| crystal | space group | functional | remark | result |
|---|---|---|---|---|
| amorphous hafnium aluminum oxynitride (Al/(Hf+Al) = 0.46, N/(N+O) = 0.49) | - | ML-r2SCAN+rVV10 | a learned potential made the glass | density 7.39 g/cm³ |
| Cs2GeAs2 | Ibam | ML-r2SCAN+rVV10 | - | mean electron mass 1.23 electron masses |